Surrogate-model predictions for real and hypothetical materials.

Crystal & Theory & Remark & Predicted Tauc gap [eV] \\
\hline
a-Ag0.34Te0.16Se0.5 & ML-r2SCAN with HSE06's shift & a learned potential made the glass; this method failed a lab check & 0.6 \\
amorphous Pt57Hf43 oxide & ML-r2SCAN with HSE06's shift & a learned potential made the glass; this method failed a lab check & 3.8 \\
a-Si0.48Ge0.25W0.2Ti0.07O2.2 & ML-r2SCAN with HSE06's shift & a learned potential made the glass; this method failed a lab check & 4.6 \\
amorphous Si56B39Li5 oxide & ML-r2SCAN with HSE06's shift & a learned potential made the glass; this method failed a lab check & 8.0 \\
a-Sb0.45S0.55 & ML-r2SCAN with HSE06's shift & a learned potential made the glass; this method failed a lab check & 1.5 \\
a-Pb0.16Sb0.17Se0.13S0.54 & ML-r2SCAN with HSE06's shift & a learned potential made the glass; this method failed a lab check & 1.5 \\
amorphous silicon magnesium oxynitride (Mg/(Si+Mg) = 0.16, N/(N+O) = 0.25) & ML-r2SCAN with HSE06's shift & a learned potential made the glass; this method failed a lab check & 5.6 \\
a-Ge0.32P0.37Te0.31 & ML-r2SCAN with HSE06's shift & a learned potential made the glass; this method failed a lab check & 0.4 \\
amorphous Si70Y20Na10 oxynitride with 62% N & ML-r2SCAN with HSE06's shift & a learned potential made the glass; this method failed a lab check & 4.5 \\
amorphous Sn52Ir26Zn22 oxide & ML-r2SCAN with HSE06's shift & a learned potential made the glass; this method failed a lab check & 2.7 \\
amorphous Sr47W46Ti7 oxide & ML-r2SCAN with HSE06's shift & a learned potential made the glass; this method failed a lab check & 4.7 \\
a-In0.61La0.21Zn0.18O1.41 & ML-r2SCAN with HSE06's shift & a learned potential made the glass; this method failed a lab check & 2.5 \\